ML estimates for real and hypothetical materials (not first-principles results)

[ML-r²SCAN] Sc4Si2C (C2/m): intraband plasma frequency = 2.4 eV
[ML-r²SCAN] CaPt6Al12 (P3221): intraband plasma frequency = 3.3 eV
[ML-r²SCAN] BaAgAu2Ga2 (Imma): intraband plasma frequency = 4.3 eV
[ML-r²SCAN] Fe4GaAlGeSi2 (P4/nmm): intraband plasma frequency = 3.0 eV
[ML-r²SCAN] FeSn3AsAu (P4/mmm): intraband plasma frequency = 4.3 eV
[ML-r²SCAN] Ni3Sb2Te2 (C2/m): intraband plasma frequency = 4.3 eV
[ML-r²SCAN] Pa8TaS17 (C2/m): intraband plasma frequency = 0.5 eV
[ML-r²SCAN] Sc4PdPt2Zn (R-3m): intraband plasma frequency = 4.9 eV